Machine-learning estimates, not calculations

When a defect pair of Al on the Ce site and the vanadium interstitial in ceria (CeO₂) (space group Fm3̄m) is calculated with ML-predicted HSE06, the pairing energy ((Al(Ce)-vanadiumᵢ)[-] formed from Al(Ce)[-] + vanadiumᵢ[0], isolated defects minus complex) is 1.08 eV.
We ran ML-estimated HSE06 on the Sc–C complex (Sc(Si)–Cᵢ) in β-Si₃N₄ and found that its pairing energy ((Sc(Si)-Cᵢ)[0] formed from Sc(Si)[-] + Cᵢ[+], isolated defects minus complex) is 1.12 eV.
When the vacancy–Cu complex (V(O)–Cuᵢ) in monoclinic HfO₂ is calculated with ML-predicted HSE06, the pairing energy (neutral pair from neutral constituents, isolated defects minus complex) is 1.71 eV.
We ran estimated HSE06 on the C–vacancy complex (C(O)–V(Si)) in α-quartz SiO₂ (space group P3₂21) and found that its pairing energy ((C(O)-V(Si))[2-] formed from C(O)[0] + V(Si)[2-], isolated defects minus complex) is 5.29 eV.
When the Re–Ti complex (Re(Zr)–Ti(Hf)) in monoclinic ZrHfO₄ (space group Pc) (ordered alloy structure) is calculated with ML-HSE06, the pairing energy ((Re(Zr)-Ti(Hf))[5-] formed from Re(Zr)[3-] + Ti(Hf)[2-], isolated defects minus complex) is -0.61 eV.
When the Ga–O complex (Ga(Zr)–Oᵢ) in monoclinic ZrO₂ (space group P2₁/c) is calculated with ML-HSE06, the pairing energy (n-type limit, EF = Ec, isolated defects minus complex) is 0.01 eV.
We ran surrogate r2SCAN on N interstitial migration in tetragonal ZrSiO₄ (space group I4₁/amd) (zircon-type, q=-1) and found that its migration barrier is 1.33 eV.
We ran estimated HSE06 on the C–Mg complex (C(As)–Mg(Ga)) in GaAs and found that its pairing energy (p-type limit, EF = Ev, isolated defects minus complex) is -0.15 eV.
We ran surrogate HSE06 on Ti interstitial migration in AlN (q=+3) and found that its migration barrier is 2.03 eV.
When the Te–Mn complex (Te(As)–Mnᵢ) in CuAu-I ordered GaInAs₂ (ordered alloy structure) is calculated with surrogate HSE06, the pairing energy (n-type limit, EF = Ec, isolated defects minus complex) is 0.09 eV.
When As migration by the vacancy mechanism in SiC (space group P63mc) (4H, on Si's site, paired with a vacancy of Si, charge 0) is calculated with ML-estimated r2SCAN, the migration barrier is 4.52 eV.
When Br on N's site next to a vacancy of Ga in wurtzite GaN (space group P63mc) is calculated with surrogate HSE06, the pairing energy ((Br(N)-V(Ga))[2+] formed from Br(N)[2+] + V(Ga)[0], isolated defects minus complex) is 2.68 eV.
When the Si–W complex (Si(Ga)–W(Ga)) in monoclinic Ga₂O₃ is calculated with ML-predicted HSE06, the pairing energy ((Si(Ga)-W(Ga))[+] formed from Si(Ga)[+] + W(Ga)[0], isolated defects minus complex) is -0.04 eV.
We ran ML-predicted HSE06 on the In–Si complex (In(C)–Si(C)) in diamond (C) and found that its pairing energy ((In(C)-Si(C))[0] formed from In(C)[0] + Si(C)[0], isolated defects minus complex) is -1.01 eV.
When C on P's site next to S on P's site in zinc-blende GaP (space group F-43m) is calculated with ML-HSE06, the pairing energy (EF = Ev + Eg/2, isolated defects minus complex) is 0.38 eV.
We ran ML-r2SCAN on Sb interstitial migration in tetragonal HfSiO₄ (space group I4₁/amd) (zircon-type, q=+5) and found that its migration barrier is 2.07 eV.
When the S–Sr complex (S(O)–Sr(Ge)) in argutite (GeO₂) is calculated with estimated HSE06 (remark: shallow levels aren't counted), the E(-/0) - E_VBM is 1.97 eV.
We ran surrogate HSE06 on the S–Fe complex (S(O)–Feᵢ) in cubic Y₂O₃ (space group Ia3̄) and found that its pairing energy ((S(O)-Feᵢ)[4+] formed from S(O)[2+] + Feᵢ[2+], isolated defects minus complex) is -0.61 eV.
We ran surrogate HSE06 on the C–Pd complex (C(Si)–Pd(Si)) in Si (remark: shallow levels aren't counted) and found that its E(-/0) - E_VBM is 0.95 eV.